Estimated by a model fitted to DFT

Within surrogate HSE06, the vacancy-Te pair (V$_{O}$–Te$_{O}$) in low quartz (SiO$_2$) (remark: shallow levels aren't counted) is found to have a trap depth E$_c$ − E$_t$ (0/-1) of 0.62 eV.